Estimated by a model fitted to DFT

BeO (P63mc), Te migration by the interstitial mechanism, wurtzite, charge 0 by ML-estimated HSE06 → migration barrier 1.53 eV
SnO (P4/nmm), vacancy-mediated C diffusion, tetragonal, on O's site, paired with a vacancy of O, charge 0 by surrogate r2SCAN → migration barrier 1.52 eV
CaF2 (Fm-3m), +2 state of Mo substituting Ca and migrating via a Ca vacancy, fluorite-type by surrogate r2SCAN → hopping barrier for long-range diffusion 3.11 eV
TaN (P-6m2), vacancy-mediated Na diffusion, WC-type, on N's site, paired with a vacancy of N by estimated r2SCAN → rate-limiting migration barrier 4.37 eV
BAs, H(i)(-1), zinc-blende by surrogate r2SCAN → diffusion barrier 1.13 eV
GaAs (F-43m), Sc interstitial carrying total charge +3, zinc-blende by ML-estimated r2SCAN → kinetic barrier to long-range diffusion 1.45 eV
GaP, N_int^+1, zinc-blende by estimated r2SCAN → hopping barrier for long-range diffusion 1.4 eV
SiC, Au_Si–V_Si pair carrying total charge -1, 4H by ML-r2SCAN → migration energy 4.22 eV
ZrSiO4 (I41/amd), vacancy-mediated Se_O (V_O partner) in the 0 charge state, zircon-type by ML-predicted r2SCAN → kinetic barrier to long-range diffusion 4.12 eV
C, +4 state of mobile interstitial Si, diamond-cubic by surrogate r2SCAN → migration enthalpy 2.8 eV
TiO2 (I41/amd), fluorine migration by the vacancy mechanism, anatase, on O's site, paired with a vacancy of O, charge +1 by ML-predicted HSE06 → migration barrier 2.43 eV
ZnSe (F-43m), Cu migration by the vacancy mechanism, zinc-blende, on Zn's site, paired with a vacancy of Zn, charge -3 by ML-estimated HSE06 → long-range migration barrier 1.42 eV
MgO (Fm-3m), Lu migration by the interstitial mechanism, rock-salt, charge +3 by ML-estimated HSE06 → rate-limiting migration barrier 3.52 eV
rhombohedral YOF, Au in interstitial configuration [+1] by surrogate HSE06 → migration energy 1.19 eV
ZnTe, interstitial Cu atom in charge state 0, zinc-blende by ML-estimated r2SCAN → migration enthalpy 0.28 eV
SiO2 (P3221), substitutional C on the O sublattice diffusing with a O vacancy, q = +2, α-quartz by estimated r2SCAN → migration barrier 3.68 eV
Y3Al5O12 (Ia-3d), interstitial S atom [-2], garnet by surrogate HSE06 → energy barrier for diffusion (excluding formation) 1.18 eV
ZrO2, Ta(i)^+5, tetragonal by ML-predicted r2SCAN → migration barrier 2.97 eV
In0.5Ga0.5As, with In and Ga in alternate (001) planes (the real alloy is mostly random), Mn(i)^+1 by ML-predicted HSE06 → migration barrier 0.38 eV
HfO2 (P21/c), N_i, q = -1, monoclinic by ML-predicted r2SCAN → migration enthalpy 1.99 eV
θ-Al2O3, Br(O) diffusing via V(O) in charge state +3 by ML-predicted r2SCAN → diffusion barrier 2.39 eV
Ge (Fd-3m), vacancy-mediated selenium diffusion, diamond-cubic, on Ge's site, paired with a vacancy of Ge, charge -2 by estimated r2SCAN → kinetic barrier to long-range diffusion 1.35 eV
bixbyite Sc2O3, interstitially diffusing As [+1] by surrogate HSE06 → migration barrier 1.29 eV
wurtzite ZnO, interstitial Ar atom [0] by ML-r2SCAN → migration energy 0.72 eV
Ga2O3 (C2/m), interstitial Cr atoms with charge +1, β-phase by estimated HSE06 → long-range migration barrier 0.35 eV
La2O3, Br on the O site paired with a O vacancy in charge state +1, hexagonal by ML-predicted HSE06 → migration enthalpy 2.88 eV
In2O3 (Ia-3), -2 state of interstitial C, bixbyite by ML-predicted r2SCAN → migration enthalpy 1.88 eV
orthorhombic Si2N2O, Ru in interstitial configuration with charge +2 by ML-HSE06 → migration barrier 0.83 eV
wurtzite AlN, Pd_i, q = +1 by ML-predicted r2SCAN → long-range migration barrier 0.92 eV
YF3 (Pnma), Sn on interstitial sites carrying total charge 0, orthorhombic by ML-estimated HSE06 → kinetic barrier to long-range diffusion 0.67 eV
CdTe (F-43m), migration of interstitial calcium, zinc-blende, charge +2 by estimated r2SCAN → hopping barrier for long-range diffusion 0.91 eV
AlAs, +1 state of N_As bound to a nearest-neighbour As vacancy, zinc-blende by estimated r2SCAN → migration barrier 3.02 eV